Estimates for ideal, clean interfaces

[ML-estimated r2SCAN+rVV10] cubic ZnS(110) on top of orthorhombic Ca₃Ti₂O₇(100): work of separation = 0.74 J/m²
[ML-estimated r2SCAN+rVV10] Cmcm VB(111) on P6222 NbGe2(10-10): work of separation = 3.86 J/m²
[ML-estimated r2SCAN+rVV10] orthorhombic perovskite-structured CaZrO₃(001) covered by Pd(111) (remark: this method failed a lab check: a work of adhesion's change between two substrates): work of separation = 1.36 J/m²
[ML-estimated r2SCAN+rVV10] cubic Mo(111) on top of trigonal CaMg₂N₂(0001) (remark: this method failed a lab check: work of separation): work of separation = 2.04 J/m²
[ML-estimated r2SCAN+rVV10] hexagonal Tm(101̄0) on top of cubic HoHg(100): work of separation = 2.62 J/m²
[ML-estimated r2SCAN+rVV10] P213 RhSi(110) on P63/m Nb3S4(10-10): work of separation = 1.77 J/m²
[ML-estimated r2SCAN+rVV10] orthorhombic GdAlO₃(110) on top of monoclinic ZnSiO₃(100): work of separation = 2.1 J/m²
[ML-estimated r2SCAN+rVV10] cubic PrB₆(111) on top of cubic Ag(100): work of separation = 1.51 J/m²
[ML-estimated r2SCAN+rVV10] monoclinic ZrTe₃(001) on top of orthorhombic CaCl₂(010) (remark: this method failed a lab check: work of separation): work of separation = 0.29 J/m²
[ML-estimated r2SCAN+rVV10] P4/mmm CuAu(001) on Fddd Sc2Te3(001) (remark: this method failed a lab check: work of separation): work of separation = 1.48 J/m²
[ML-estimated r2SCAN+rVV10] monoclinic Pd₇Se₂(101̄) on top of tetragonal Ta₂Se(001): work of separation = 1.04 J/m²
[ML-estimated r2SCAN+rVV10] cubic YNi₂(111) on top of cubic ScPd₃(111): work of separation = 3.28 J/m²